Mg5In5Ga2 in C2/m | ML-DFT (r2SCAN) | interband ε2 (2 eV): 19.5
BaSrAg7Au in Pm | ML-DFT (r2SCAN) | interband ε2 (2 eV): 9.8
Hf4C2Se in Cmcm | ML-DFT (r2SCAN) | interband ε2 (2 eV): 14.9
NiAsSe in P21/c | ML-DFT (r2SCAN) | interband ε2 (2 eV): 22.0
Ag5Ga2As in Immm | ML-DFT (r2SCAN) | interband ε2 (2 eV): 19.2
Li3Mg18Zn6NiBi4N12 in P21/m | ML-DFT (r2SCAN) | interband ε2 (2 eV): 6.8
HfPdZn5 in P4/mmm | ML-DFT (r2SCAN) | interband ε2 (2 eV): 14.5
AlV12Zn5Ag4Pt4 in C2/m | ML-DFT (r2SCAN) | interband ε2 (2 eV): 26.1
Sr2CaAu2 in P4/mbm | ML-DFT (r2SCAN) | interband ε2 (2 eV): 8.8
Cu6SnP in Pmm2 | ML-DFT (r2SCAN) | interband ε2 (2 eV): 19.1
CoPd3Au2S6 in P-3m1 | ML-DFT (r2SCAN) | interband ε2 (2 eV): 17.4
Co8As2P in C2/m | ML-DFT (r2SCAN) | interband ε2 (2 eV): 22.1
ZrRhAu4 in P4/mmm | ML-DFT (r2SCAN) | interband ε2 (2 eV): 20.7
Sc6SbIrCO2 in P21/m | ML-DFT (r2SCAN) | interband ε2 (2 eV): 10.8
Mn7FeNi21Sn8Au3 in P4/mmm | ML-DFT (r2SCAN) | interband ε2 (2 eV): 15.9
La2TaRh4P3 in R3m | ML-DFT (r2SCAN) | interband ε2 (2 eV): 17.5